Machine-learning estimates, not calculations

When the N-N pair (N_O–N_O) in o-HfO2 (Pca21) is calculated with surrogate DFT-HSE06 (remark: shallow levels aren't counted), the (+3/+2) thermodynamic transition level above the valence band edge is 1.72 eV. We ran ML-estimated DFT-HSE06 on migration of the W interstitial in 3C-SiC (q = 0) and found that its migration barrier is 2.3 eV. When Ti on Si's site next to interstitial N in beta-Si3N4 (P63/m) is calculated with estimated DFT-HSE06 (remark: shallow levels aren't counted), the (0/−1) thermodynamic transition level above the valence band edge is 2.21 eV. We ran ML-predicted DFT-HSE06 on the As-Ge pair (As_In–Ge_In) in InP and found that its complex binding energy for neutral defects (isolated defects minus complex) is 0.13 eV. When migration of the Cu interstitial in bulk 2H-MoS2 (q = 0) is calculated with ML-predicted DFT-HSE06, the migration barrier is 0.57 eV. When In on Ga's site next to interstitial Mn in beta-Ga2O3 (C2/m) is calculated with ML-predicted DFT-HSE06, the complex binding energy for In_Ga^0 + Mn_i^+2 ⇌ (In_Ga–Mn_i)^+2 (isolated defects minus complex) is -0.06 eV. When the vacancy-Fe pair (Va_O–Fe_i) in ZnO is calculated with surrogate DFT-HSE06, the complex binding energy for neutral defects (isolated defects minus complex) is 0.55 eV. When C on Al's site next to Sn on Al's site in alpha-Al2O3 (R-3c) is calculated with surrogate DFT-HSE06, the complex binding energy for C_Al^-1 + Sn_Al^+1 ⇌ (C_Al–Sn_Al)^0 (isolated defects minus complex) is 1.34 eV. We ran ML-DFT-HSE06 on the Al-Cl pair (Al_Ga–Cl_i) in GaN (remark: shallow levels aren't counted) and found that its (0/−1) thermodynamic transition level below the conduction band edge is 0.67 eV. When migration of the B interstitial in AlAs (q = +3) is calculated with ML-estimated DFT-r2SCAN, the migration barrier is 0.83 eV. We ran ML-DFT-HSE06 on the Br-K pair (Br_O–K_i) in quartz (SiO2) (P3221) and found that its complex binding energy for Fermi energy at the valence band edge (isolated defects minus complex) is -0.89 eV. When the Ca-vacancy pair (Ca_In–Va_O) in bixbyite In2O3 (Ia-3) is calculated with ML-DFT-HSE06, the complex binding energy for Ca_In^0 + Va_O^+2 ⇌ (Ca_In–Va_O)^+2 (isolated defects minus complex) is 0.47 eV. We ran surrogate DFT-HSE06 on the Cl-In pair (Cl_O–In_Sn) in alpha-SnO and found that its complex binding energy for Cl_O^+1 + In_Sn^-1 ⇌ (Cl_O–In_Sn)^0 (isolated defects minus complex) is 0.36 eV. When P on Ge's site next to Pd on Ge's site in zinc-blende SiGe (F-43m) (an ordered alloy) is calculated with ML-DFT-HSE06, the complex binding energy for P_Ge^+1 + Pd_Ge^-2 ⇌ (P_Ge–Pd_Ge)^-1 (isolated defects minus complex) is 0.66 eV. When the F-Li pair (F_O–Li_i) in hexagonal La2O3 (P-3m1) is calculated with ML-DFT-HSE06 (remark: shallow levels aren't counted), the (+2/0) thermodynamic transition level above the valence band edge is 4.75 eV. When the Sr-Zn pair (Sr_Al–Zn_Al) in AlN is calculated with surrogate DFT-HSE06 (remark: shallow levels aren't counted), the (0/−1) thermodynamic transition level above the valence band edge is 1.14 eV. When migration of the Se interstitial in hexagonal BN (q = +2) is calculated with ML-DFT-HSE06, the migration barrier is 0.4 eV. When vacancy-assisted diffusion of substitutional O on Au sites in Au is calculated with ML-DFT-r2SCAN, the migration barrier is 0.3 eV. When the Br-Ga pair (Br_Ge–Ga_Ge) in Ge is calculated with estimated DFT-HSE06, the complex binding energy for Br_Ge^+1 + Ga_Ge^-1 ⇌ (Br_Ge–Ga_Ge)^0 (isolated defects minus complex) is 0.87 eV. We ran ML-DFT-HSE06 on the Mg-H pair (Mg_Be–H_i) in wurtzite BeO and found that its complex binding energy for neutral defects (isolated defects minus complex) is 0.27 eV. We ran ML-predicted DFT-HSE06 on the Ge-Zn pair (Ge_Ga–Zn_Ga) in GaAs and found that its complex binding energy for Fermi energy at the valence band edge (isolated defects minus complex) is 0.29 eV. We ran ML-DFT-HSE06 on the B-Co pair (B_C–Co_i) in diamond (C) and found that its complex binding energy for Fermi energy at the valence band edge (isolated defects minus complex) is 1.43 eV. We ran surrogate DFT-HSE06 on As on O's site next to Ca on La's site in rhombohedral LaAlO3 (R-3c) and found that its complex binding energy for As_O^+5 + Ca_La^-1 ⇌ (As_O–Ca_La)^+4 (isolated defects minus complex) is 1.44 eV. When the B-Co pair (B_Ti–Co_i) in rutile TiO2 (P42/mnm) is calculated with ML-estimated DFT-HSE06 (remark: shallow levels aren't counted), the (0/−1) thermodynamic transition level above the valence band edge is 3.05 eV.